tetragonal FeGa5 [I4/mcm], (100) surface plane / ML-r2SCAN / surface energy: 0.92 J/m2
tetragonal CdScInS4 [I-4], (100) surface plane / ML-r2SCAN / surface energy: 0.48 J/m2
tetragonal Hf2Zr11V3Ni4S36 [I-42m], (001) surface plane / ML-r2SCAN+rVV10 / surface energy: 0.50 J/m2
orthorhombic Ti2MnCuSi2 [Pmn2_1], (010) surface plane / ML-r2SCAN+rVV10 / surface energy: 2.47 J/m2
orthorhombic IrAsS [Pca2_1], (130) surface plane / ML-r2SCAN+rVV10 / surface energy: 1.93 J/m2
hexagonal TaNi2Ru5Rh [P6_3/mmc], (20-21) surface plane / ML-r2SCAN / surface energy: 2.69 J/m2
tetragonal Rh3In [I4/mmm], (100) surface plane / ML-r2SCAN / surface energy: 1.85 J/m2
tetragonal NdInCl4 [I4_1/amd], (103) surface plane / ML-r2SCAN+rVV10 / surface energy: 0.27 J/m2
Ba16PdTi7O32 [P2/m], (10-1) surface / ML-r2SCAN / surface energy: 0.77 J/m2
orthorhombic SrSn [Cmcm], (010) surface plane / ML-r2SCAN / surface energy: 0.38 J/m2
rhombohedral WO2 [R3m], (11-23) surface plane / ML-r2SCAN+rVV10 / surface energy: 2.38 J/m2
Zn7Ni3 [Pbca], (011) surface / ML-r2SCAN / surface energy: 1.34 J/m2
trigonal In2SeS2 [P-3m1], (01-13) surface plane / ML-r2SCAN / surface energy: 0.24 J/m2
HfSn(BO3)2 [C2/m], (31-1) surface / ML-r2SCAN / surface energy: 0.51 J/m2
rhombohedral Cs3In(O2)3 [R32], (11-26) surface plane / ML-r2SCAN / surface energy: 0.25 J/m2
trigonal Hg3Zr3O8 [P-3m1], (0001) surface plane / ML-r2SCAN / surface energy: 0.48 J/m2
SrCu7Re7Rh [P-6m2], (11-22) surface / ML-r2SCAN / surface energy: 2.00 J/m2
tetragonal Co4Ga [I4/m], (321) surface plane / ML-r2SCAN / surface energy: 2.16 J/m2
monoclinic Rb2CaThS4 [P2/m], (100) surface plane / ML-r2SCAN+rVV10 / surface energy: 0.49 J/m2
monoclinic SiBi4CS4 [P2_1/c], (11-2) surface plane / ML-r2SCAN / surface energy: 0.16 J/m2
Bi3AsS6 [P21/m], (100) surface / ML-r2SCAN / surface energy: 0.17 J/m2
Ce3SiO8 [Cmmm], (010) surface / ML-r2SCAN / surface energy: 0.81 J/m2
cubic Mo3Cu [Pm-3n], (221) surface plane / ML-r2SCAN / surface energy: 2.92 J/m2
rhombohedral Li2Hf6O7 [R-3m], (0001) surface plane / ML-r2SCAN+rVV10 / surface energy: 0.78 J/m2